Output of a DFT surrogate (not calculations).

When potassium triselenide (P-1) is calculated with ML-r²SCAN and r²SCAN+rVV10, the real part of the refractive index is 2.32.
When Dy2Sc14Fe7CO33 (Cc) is calculated with ML-r2SCAN meta-GGA, the real part of the refractive index is 2.25.
When Gd3InO6 (Cmc21) is calculated with ML-HSE06 hybrid DFT, the real part of the refractive index is 2.01.
We ran ML-r²SCAN+U and HSE06 on BrO4PU (Cmcm) and found that its real part of the refractive index is 1.92.
We ran ML-HSE06 hybrid DFT on KNa3O6Ru2 (C2/m) and found that its real part of the refractive index is 2.15.
We ran ML-r²SCAN, of the electrons alone, at long wavelengths on As2FeGa (Pmc21) and found that its real part of the refractive index is 4.29.
We ran ML-r²SCAN and r²SCAN+rVV10 on GaIn2Rb3Se6 (R3) and found that its real part of the refractive index is 2.17.
When AgCoS2 (R3m) is calculated with ML-HSE06 hybrid DFT, the real part of the refractive index is 3.30.
When B4Lu2NiO10 (P21/c) is calculated with ML-HSE06 hybrid DFT, the real part of the refractive index is 1.86.
When H2Li2Ni3O10P2 (C2/m) is calculated with ML-HSE06 hybrid DFT, the real part of the refractive index is 1.73.
When MgNb7Nd7Ni11O47Sr7 (P-1) is calculated with ML-HSE06, on the structure from r²SCAN+U, of the electrons alone, at long wavelengths, the real part of the refractive index is 2.13.
When Ga2GdN3 (Cmc21) is calculated with ML-r²SCAN, of the electrons alone, at long wavelengths, the real part of the refractive index is 2.50.
When CrGaS2Sb2Te2 (Pmn21) is calculated with ML-r²SCAN and PBEsol+U, the real part of the refractive index is 3.90.
When CdCl4Ga (P-1) is calculated with ML-HSE06 hybrid DFT, the real part of the refractive index is 1.77.
When AgAl5S8 (P422) is calculated with ML-r2SCAN meta-GGA, the real part of the refractive index is 2.42.
When GeSe13Te6 (Pc) is calculated with ML-HSE06 hybrid DFT, the real part of the refractive index is 3.47.
We ran ML-HSE06 hybrid DFT on Ag2FeO8RbTa2 (P-3) and found that its real part of the refractive index is 2.10.
When Ba2ZnAsP (Cmc21) is calculated with ML-r²SCAN and r²SCAN+rVV10, the real part of the refractive index is 3.06.
When Ho2O14Po2S2Zn (P-1) is calculated with ML-HSE06 hybrid DFT, the real part of the refractive index is 1.87.
We ran ML-r²SCAN+U and HSE06 on GeHgMnO4 (Pnma) and found that its real part of the refractive index is 2.00.
We ran ML-r2SCAN meta-GGA on BaHg4Mg18Te38Zn15 (Cc) and found that its real part of the refractive index is 2.56.
When O6PdSc2Sr (P21/c) is calculated with ML-r²SCAN, of the electrons alone, at long wavelengths, the real part of the refractive index is 2.33.
We ran ML-HSE06 hybrid DFT on ordered Sr0.5Ca0.5O (P3121) and found that its real part of the refractive index is 1.75.
We ran ML-HSE06 hybrid DFT on AlO9Ta3 (P21/m) and found that its real part of the refractive index is 2.01.
When BMnO4Sr (Pnma) is calculated with ML-HSE06 hybrid DFT, the real part of the refractive index is 1.89.
When F6O4PbZr3 (Fm-3m) is calculated with ML-r2SCAN meta-GGA, the real part of the refractive index is 1.99.
When PbY2ZrO6 (C2) is calculated with ML-HSE06 hybrid DFT, the real part of the refractive index is 2.09.
When F12Ta2Zn (P-1) is calculated with ML-r²SCAN+rVV10 and HSE06, the real part of the refractive index is 1.496.
We ran ML-HSE06 hybrid DFT on Mo4O13Pt2Sm2 (Pmmn) and found that its real part of the refractive index is 2.44.
We ran ML-HSE06 hybrid DFT on Na3In2H4IrC2O13 (Cmcm) and found that its real part of the refractive index is 1.71.
We ran ML-r2SCAN meta-GGA on Ho5LaN6 (C2/m) and found that its real part of the refractive index is 3.23.
We ran ML-r2SCAN meta-GGA on silver oxide (Fm-3m) and found that its real part of the refractive index is 2.83.